Learned estimates of DFT results for real and hypothetical materials (not simulated directly)

Crystal, Symmetry, Case, Theory, Remark, Result
rhombohedral KNdTe₂ (0001) covered by cubic TaIr₃ (111), -, -, ML-r2SCAN+rVV10 with HSE06 band edges, this method failed a lab check; 4f levels left out, electron barrier 1.89 eV
orthorhombic ScSi (001) on zinc-blende ZnTe (111)B, -, -, ML-r2SCAN+rVV10, this method failed a lab check, work of separation 1.24 J/m²
crystalline HfMoC₂ gate electrode on amorphous Al₂O₃, -, -, ML-r²SCAN, a learned potential made the glass; this method failed a lab check, effective work function 3.92 eV
orthorhombic BaAu₂Ga₂, "Pnma, No. 62", (102) slab, ML-r²SCAN, -, work function 3.14 eV